Surrogate-model predictions

crystal & method & remark & work of interfacial separation [J/m2] \\
\hline
cubic Ir (110)/MgCu2-type NdPt$_{2}$ (110) interface & ML-estimated r2SCAN+rVV10 & - & 4.7 \\
P6222 NbSi2(0001) on Pnma Sb2Se3(100) & ML-estimated r2SCAN+rVV10 & this method failed a lab check: work of separation & 1.14 \\
P63/mmc V2AlC(0001) on Cmcm HfTe5(010) & ML-estimated r2SCAN+rVV10 & - & 1.99 \\
tetragonal Ta$_{5}$Ge$_{3}$ (110)/trigonal ThCu$_{2}$P$_{2}$ (0001) interface & ML-estimated r2SCAN+rVV10 & this method failed a lab check: work of separation & 2.63 \\